Surrogate-model predictions

The zinc-nickel pair (Zn_Al–Ni_i) in sapphire (Al2O3) was studied in estimated HSE06 (remark: shallow levels aren't counted), where its charge-state transition level (2+/+) referenced to the VBM equals 1.19 eV. Within estimated HSE06, the bromine-scandium pair (Br_O–Sc_Mg) in rock-salt MgO is found to have an E_bind (Fermi energy at mid-gap, positive = bound) of -0.49 eV.